Predictions of a model fitted to DFT for known or invented materials (not first-principles results).

Compound & Theory & Electron barrier [eV] \\
\hline
Zn(0001) on baryte-type BaSO$_{4}$(001) & ML-r²SCAN+rVV10 with HSE06 band edges & 3.96 \\
Pt(111) on CaO(001) (rock salt structure) & ML-r²SCAN+rVV10 with HSE06 band edges & 3.37 \\
Rh(111) on scheelite-type LiYF$_{4}$(101) & ML-r²SCAN+rVV10 with HSE06 band edges & 4.65 \\
Ni(001) on thortveitite-type Sc$_{2}$Si$_{2}$O$_{7}$(111) & ML-r²SCAN+rVV10 with HSE06 band edges & 2.20 \\
Os(0001) on rock salt-type LiCl(001) & ML-r²SCAN+rVV10 with HSE06 band edges & 4.29 \\
Pt(001) on orthorhombic perovskite-type YAlO$_{3}$(100) & ML-r²SCAN+rVV10 with HSE06 band edges & 4.04 \\
RuAl(110) on Sn-terminated orthorhombic perovskite-type CaSnO$_{3}$(010) & ML-r²SCAN+rVV10 with HSE06 band edges & 1.14 \\
Ni(111) on scheelite-type LiYF$_{4}$(101) & ML-r²SCAN+rVV10 with HSE06 band edges & 4.29 \\
TiN(001) on HfO$_{2}$(111) (baddeleyite type) & ML-r²SCAN+rVV10 with HSE06 band edges & 1.05 \\
V(110) on C(110) (diamond type) & ML-r²SCAN+rVV10 with HSE06 band edges & 4.02 \\
Mo(110) on YAlO3(001) (orthorhombic perovskite structure) & ML-r²SCAN+rVV10 with HSE06 band edges & 3.03 \\
Os(0001) on KCl(110) (rock salt structure) & ML-r²SCAN+rVV10 with HSE06 band edges & 2.87 \\
Tl(0001) on PbWO4(101) (scheelite structure) & ML-r²SCAN+rVV10 with HSE06 band edges & 1.55 \\
Co(0001) on orthorhombic perovskite-type CaSnO$_{3}$(001) & ML-r²SCAN+rVV10 with HSE06 band edges & 0.61 \\
TiAl(101) on Ti-terminated tetragonal perovskite-type PbTiO$_{3}$(100) & ML-r²SCAN+rVV10 with HSE06 band edges & 0.28 \\
CuZn(110) on Li2CO3(001) (zabuyelite structure) & ML-r²SCAN+rVV10 with HSE06 band edges & 4.09 \\
K(110) on orthorhombic perovskite-type LaInO$_{3}$(100) & ML-r²SCAN+rVV10 with HSE06 band edges & 0.75 \\
CuAu(101) on HfO$_{2}$(001) (tetragonal zirconia type) & ML-r²SCAN+rVV10 with HSE06 band edges & 1.89 \\
Pt(001) on lithium metasilicate-type Li$_{2}$SiO$_{3}$(100) & ML-r²SCAN+rVV10 with HSE06 band edges & 3.98 \\
Ni(001) on rutile-type SnO$_{2}$(110) & ML-r²SCAN+rVV10 with HSE06 band edges & -0.09 \\
V(110) on Ca-terminated orthorhombic perovskite-type CaTiO$_{3}$(010) & ML-r²SCAN+rVV10 with HSE06 band edges & 0.18 \\
Pb(111) on ThO2(110) (fluorite structure) & ML-r²SCAN+rVV10 with HSE06 band edges & 3.09 \\
Ag(001) on thortveitite-type Y$_{2}$Si$_{2}$O$_{7}$(111) & ML-r²SCAN+rVV10 with HSE06 band edges & 2.49 \\
Rh(001) on X2 oxyorthosilicate-type Y$_{2}$SiO$_{5}$($\bar{1}$11) & ML-r²SCAN+rVV10 with HSE06 band edges & 3.35 \\
Cd(0001) on ilmenite-type ZnTiO$_{3}$(10$\bar{1}$4) & ML-r²SCAN+rVV10 with HSE06 band edges & 0.87 \\
Mo(110) on berlinite-type GaPO$_{4}$(01$\bar{1}$2) & ML-r²SCAN+rVV10 with HSE06 band edges & 2.47 \\
Cu$_{3}$Au(111) on orthorhombic perovskite-type LaScO$_{3}$(001) & ML-r²SCAN+rVV10 with HSE06 band edges & 2.68 \\
Cu$_{3}$Au(111) on fluorite-type SrF$_{2}$(111) & ML-r²SCAN+rVV10 with HSE06 band edges & 3.80 \\
Zn(0001) on MgF2(110) (rutile structure) & ML-r²SCAN+rVV10 with HSE06 band edges & 2.41 \\
NiAl(110) on scheelite-type BaWO$_{4}$(001) & ML-r²SCAN+rVV10 with HSE06 band edges & 1.81 \\
Os(0001) on rock salt-type NaCl(110) & ML-r²SCAN+rVV10 with HSE06 band edges & 2.84 \\
Bi(0001) on lithium niobate-type LiTaO$_{3}$(10$\bar{1}$0) & ML-r²SCAN+rVV10 with HSE06 band edges & 1.58 \\